lithium cyanamide in I4/mmm, No. 139, substitutional copper on the lithium site (CuLi); ML-r2SCAN with HSE06 band edges (remark: further charges may be stable); (+/0) donor level above the valence band: 1.06 eV
AuFrS2 in R-3m, Fr on Au's site; ML-HSE06 (remark: further charges may be stable); (+/0) donor level above the valence band: 0.56 eV
BiLa₃O₆ in R3̄, No. 148, vacancy on the oxygen sublattice (VO); ML-DD-RSH-CAM (remark: further charges may be stable); (+/0) donor level above the valence band: 2.97 eV
Ca₄Ba₃AsBr₁₁ in C2/m, No. 12, substitutional yttrium on the arsenic site (YAs); ML-DD-RSH-CAM (remark: further charges may be stable); (+/0) donor level above the valence band: 2.94 eV
pirquitasite (silver zinc tin sulfide) in I4̄, No. 82, substitutional nickel on the silver site (NiAg); ML-HSE06 (remark: further charges may be stable); (+/0) donor level above the valence band: 0.86 eV
Ga₂ZnSrS₅ in Pca2₁, No. 29, substitutional phosphorus on the sulfur site (PS); ML-r2SCAN with HSE06 band edges (remark: further charges may be stable); (+/0) donor level above the valence band: 0.90 eV
InGeO3 in P-31m, interstitial Li; ML-DD-RSH-CAM (remark: further charges may be stable); (+/0) donor level above the valence band: 4.09 eV
NbGaSr₂O₆ in I4/m, No. 87, substitutional lanthanum on the strontium site (LaSr); ML-HSE06 (remark: further charges may be stable); (+/0) donor level above the valence band: 4.34 eV
HfCuBiS₄ in Imma, No. 74, substitutional vanadium on the bismuth site; ML-r2SCAN+rVV10 with HSE06 band edges (remark: further charges may be stable); (+/0) donor level above the valence band: 0.31 eV
tricadmium silicate in I4/mcm, No. 140, interstitial cadmium (Cdᵢ); ML-r2SCAN with HSE06 band edges (remark: further charges may be stable); (+/0) donor level above the valence band: 2.38 eV
Ga₄InN₅ in Imm2, No. 44, substitutional carbon on the gallium site (CGa); ML-DD-RSH-CAM (remark: further charges may be stable); (+/0) donor level above the valence band: 2.50 eV
BeCd₄Se₅ in I4̄, No. 82, substitutional aluminum on the beryllium site (AlBe); ML-r2SCAN+rVV10 with HSE06 band edges (remark: further charges may be stable); (+/0) donor level above the valence band: 1.97 eV